Estimated by a model fitted to DFT

Task: estimate the estimated r2SCAN+rVV10 result for TiTc(110) on a lithium orthoniobate (110) substrate (remark: this method failed a lab check: work of separation).
Answer: work of separation W_sep 1.12 J m-2

Task: estimate the estimated r2SCAN+rVV10 result for P63/mmc Mo2GaC(0001) on P6/mmm LaZn5(10-10).
Answer: work of separation W_sep 3.69 J m-2